These calculated values have been blurred a little, so none is exact

* diamond cubic Si (Fd-3m), N on Si's site next to N on Si's site: approximate HSE06 binding energy for all-neutral constituents 3.1 eV
* α-quartz SiO2, nearest-neighbour pair of a single F interstitial and Al at a site normally held by Si: approximate HSE06 (remark: Al_Si–F_i(0) can rearrange into a lower defect; Al_Si–F_i can rearrange into a lower defect; F_i can rearrange into a lower defect) binding energy, neutral complex from neutral partners 1.26 eV
* zinc-blende BN, nearest-neighbour configuration of a vacancy left by a missing N atom and Be at a site normally held by B: approximate HSE06 (remark: v_N can rearrange into a lower defect) energy lowering upon pairing, Be_B(-1) + v_N(+3) → Be_B–v_N(+2) 2.7 eV
* 4H-SiC, nearest-neighbour pair of the Sc-on-Si substitution and a single Be atom replacing Si: approximate HSE06 (remark: Be_Si–Sc_Si can rearrange into a lower defect) binding energy, neutral complex from neutral partners 0.57 eV
* B1 MgO, Na on Mg's site next to interstitial H: approximate HSE06 pair binding energy at total charge 0 0.82 eV
* ferroelectric orthorhombic HfO2, Si in place of one Hf atom next to an O atom at an interstitial site: approximate HSE06 binding energy (positive if they attract) (Si_Hf(0) + O_i(0) → Si_Hf–O_i(0)) 0.89 eV
* zinc-blende AlAs, nearest-neighbor pair of interstitial H and Si in place of one Al atom: approximate HSE06 binding energy of the 0 complex 1.04 eV
* crystalline InGaZnO4, with Ga and Zn ordered in rows, 1NN complex of a single Al atom replacing Ga with the V_O defect: approximate HSE06 energy lowering upon pairing, Al_Ga(0) + v_O(0) → Al_Ga–v_O(0) -0.04 eV
* α-Al2O3, calcium atom occupying an aluminum site paired with a Zr_Al substitution: approximate HSE06 binding energy of the 0 complex 0.89 eV
* ZB InP, Mg at an In site paired with a P_In substitution: approximate HSE06 binding energy (positive if they attract) (Mg_In(-1) + P_In(0) → Mg_In–P_In(-1)) 0.11 eV
* cubic GaP, substitutional Si on the Ga site directly beside the V_Ga defect: approximate HSE06 (remark: Si_Ga–v_Ga can rearrange into a lower defect; v_Ga can rearrange into a lower defect) pair binding energy for a Fermi level at the valence band's top 0.24 eV
* β-Ga2O3, N on the O site beside Ge replacing a Ga atom: approximate HSE06 (remark: Ge_Ga–N_O(+5) is lower with its parts further apart; Ge_Ga–N_O(+5) may not be converged) complex binding energy, Ge_Ga(+1) + N_O(+4) → Ge_Ga–N_O(+5) -1.13 eV